Estimates, from a fitted model

For each compound: ML-estimated static dielectric constant; ML-estimated θ_D [kelvins]
aluminum indium antimonide Al0.08In0.92Sb | 17, 209
barium lanthanum tantalum oxide Ba2LaTaO6 (C2/m) | 39, 316
barium gadolinium niobium selenide Ba2GdNbSe6 | 28, 204
K2O7Te2 | 10, 367
CoLaO6Te | 13, 415
Ca3MnO9P2 | 10, 510
tin bismuth oxide Sn2Bi2O7 | 31, 406
lead titanium tin oxide PbTi0.1Sn0.9O3 | 80, 341
manganese iron oxide Mn0.94Fe0.06O | 20, 497
Ni2O8Se3 | 7.6, 372
KO8ScSe2 | 9, 309
PbTi0.57Sn0.43O3 | 749, 309
strontium calcium niobium telluride Sr3CaNb2Te9 | 21, 171
magnesium zirconium sulfide MgZrS3 | 20, 352
GeLa2O9Ti2 | 32, 455
manganese tin rhodium oxide MnSnRh4O8 | 12, 389
Cm Cd4ErB3S10 | 11, 243
titanium copper oxide TiCuO3 | 19, 451
cesium cobalt sulfide CsCoS3 | 8, 193
bismuth yttrium vanadium oxide Bi0.59Y0.41VO4 (I4_1/amd) | 26, 355
Ba3Ge2Ni3O14Ta | 12, 373
Fe3Gd2O12Sb3 | 16, 401
Co2GeS4 | 14, 366
ClLiO3 | 5.7, 352
AgBiCrO8W | 29, 287
MnO6S2 | 6.4, 334
calcium praseodymium thallium oxide Ca4PrTl3O10 | 18, 345
La2NiO17Ti4V2 | 27, 479
Y2MnZnO6 | 18, 475
lutetium copper oxide Lu2CuO4 | 16, 356
bismuth yttrium vanadium oxide Bi0.78Y0.22VO4 | 32, 331
strontium terbium oxide Sr3Tb4O9 | 20, 382